Estimated by a model fitted to DFT

Q: What does estimated r2SCAN+rVV10 give for MgCu2-type ScNi₂(111) on top of tetragonal AlInAs₂(100) [zincblende (110)] (remark: this method failed a lab check: work of separation)?
A: The ideal work of separation (W_sep) is 2.3 J/m².

Task: estimate the estimated r2SCAN+rVV10 result for L12 Ni₃Si(100) on top of cubic FeNi₃(100).
Answer: ideal work of separation (W_sep) 6.02 J/m²

Task: estimate the estimated r2SCAN+rVV10 result for tetragonal Ba₂PbO₄(112) on top of orthorhombic Ba₃P₄(010).
Answer: ideal work of separation (W_sep) 1.35 J/m²

Task: estimate the estimated r2SCAN+rVV10 result for face-centered cubic Rh(111) on top of orthorhombic HfTe₅(010).
Answer: ideal work of separation (W_sep) 1.37 J/m²

Q: What does estimated r2SCAN+rVV10 give for the Cd(0001)/PdSi(111) (MnP structure) interface (remark: this method has passed no lab check, and failed one on pairs that react)?
A: The separation work is 1.64 J/m².

Task: estimate the estimated r2SCAN+rVV10 result for tetragonal MoSi₂(001) on top of monoclinic LuNbO₄(110) (remark: this method failed a lab check: work of separation).
Answer: ideal work of separation (W_sep) 1.34 J/m²

Task: estimate the estimated r2SCAN+rVV10 result for Sr(111) on YF3(111) (β-YF3 structure) (remark: this method failed a lab check: a work of adhesion's change between two substrates).
Answer: separation work 0.8 J/m²

Q: What does estimated r2SCAN+rVV10 give for P4/nmm NdSF(001) on P-4m2 AlInP2(112) [zincblende (110)]?
A: The ideal work of separation (W_sep) is 0.6 J/m².

Q: What does estimated r2SCAN+rVV10 give for cubic V₃Sb(100) on top of γ-Ni(110)?
A: The ideal work of separation (W_sep) is 4.61 J/m².

Task: estimate the estimated r2SCAN+rVV10 result for P4/mmm MnIr(112) on Cmcm BaPd(010).
Answer: ideal work of separation (W_sep) 1.97 J/m²

Q: What does estimated r2SCAN+rVV10 give for hexagonal Zr₃Al₃C₅(0001) on top of hexagonal MoN(112̄0)?
A: The ideal work of separation (W_sep) is 3.41 J/m².

Q: What does estimated r2SCAN+rVV10 give for tetragonal YSi₂(001) on top of trigonal MgAl₂C₂(0001) (remark: this method failed a lab check: work of separation)?
A: The ideal work of separation (W_sep) is 1.48 J/m².

Task: estimate the estimated r2SCAN+rVV10 result for Fddd TiSi2(001) on Fd-3m ScNi2(111).
Answer: ideal work of separation (W_sep) 5.02 J/m²

Q: What does estimated r2SCAN+rVV10 give for Pmmn Cu3Al(001) on Pnnm FeP2(010) (remark: this method failed a lab check: work of separation)?
A: The ideal work of separation (W_sep) is 2.31 J/m².

Task: estimate the estimated r2SCAN+rVV10 result for tetragonal NbP(103) on top of hexagonal YSi₂(101̄1).
Answer: ideal work of separation (W_sep) 1.86 J/m²

Task: estimate the estimated r2SCAN+rVV10 result for cubic LaMg(100) on top of B1 LiH(100) (remark: this method failed a lab check: work of separation).
Answer: ideal work of separation (W_sep) 0.43 J/m²

Q: What does estimated r2SCAN+rVV10 give for hexagonal WC(101̄1) on top of rutile-type IrO₂(110)?
A: The ideal work of separation (W_sep) is 3.67 J/m².

Task: estimate the estimated r2SCAN+rVV10 result for orthorhombic Bi₂SiO₅(100) on top of orthorhombic PrScO₃(100).
Answer: ideal work of separation (W_sep) 1.95 J/m²

Q: What does estimated r2SCAN+rVV10 give for body-centered cubic Li(100) on top of hexagonal TaSi₂(0001)?
A: The ideal work of separation (W_sep) is 1.95 J/m².

Q: What does estimated r2SCAN+rVV10 give for CrSi2-type NbGe₂(0001) on top of tetragonal SrGa₄(103)?
A: The ideal work of separation (W_sep) is 1.98 J/m².

Q: What does estimated r2SCAN+rVV10 give for tetragonal TaO₂(110) on top of cubic TiW(110) [bcc (110)]?
A: The ideal work of separation (W_sep) is 2.91 J/m².

Q: What does estimated r2SCAN+rVV10 give for Pm-3m YbHg(110) on Pm-3m ErMg(110)?
A: The ideal work of separation (W_sep) is 2.22 J/m².

Task: estimate the estimated r2SCAN+rVV10 result for P42/mnm MoO2(001) on P4/mmm K2PtCl4(201) (remark: this method failed a lab check: work of separation).
Answer: ideal work of separation (W_sep) 0.59 J/m²

Q: What does estimated r2SCAN+rVV10 give for Fm-3m NaBr(110) on I4/mmm CaO2(001)?
A: The ideal work of separation (W_sep) is 0.31 J/m².